{"compound": "TiAl (101) on top of BeO (10−10) (wurtzite structure)", "method": "ML-r2SCAN+rVV10", "remark": "this method failed a lab check", "work of separation [J/m^2]": 0.81}
{"compound": "ordered Cs0.25Rb0.75NbP2O8(001)", "space_group": "P21/c", "system": "from the bulk band edges", "method": "ML-HSE06", "ionisation energy [eV]": 8.26}
{"compound": "LiGaSi2N4(010)", "space_group": "Pc", "method": "ML-r²SCAN", "surface energy per unit area [J/m^2]": 2.15}
{"compound": "a-HfO2–CoSn interface", "method": "ML-r²SCAN", "remark": "a learned potential made the glass", "work per unit area to separate the interface without relaxation [J/m^2]": 0.39}
{"compound": "β-Al1.5Ga0.5O3/β-AlIn0.5Ga0.5O3 on β-Al0.25Ga1.75O3(001)", "method": "an ML model of a dielectric-dependent hybrid+SOC", "remark": "this method failed a lab check", "CBM of the second layer relative to the first layer [eV]": -1.19}
{"compound": "junction between ZnCdSe (Zn content 18.75%) and In0.5Al0.5As0.375P0.625, strained to GaAs (001)", "method": "ML-HSE06+SOC", "remark": "this method failed a lab check", "CBM of the second layer relative to the first layer [eV]": 0.85}
{"compound": "Mg2Si (111) grown on ScF3 (100)", "method": "ML-r2SCAN+rVV10", "remark": "this method failed a lab check", "work of separation [J/m^2]": 0.61}
{"compound": "junction between CaSnO3 and Ba0.5Sr0.5TiO3, strained to KTaO3 (001)", "method": "an ML model of a dielectric-dependent hybrid+SOC", "remark": "this method failed a lab check", "CBM of the second layer relative to the first layer [eV]": -0.52}